Formula & Symmetry & Case & Theory & κ$_{ph}$ [W/(m·K)] \\
\hline
monoclinic Rb$_3$Sr$_5$MgSb$_3$As$_2$ & P2$_1$/c, monoclinic & at 300 K & ML-r²SCAN+rVV10 & 0.72 \\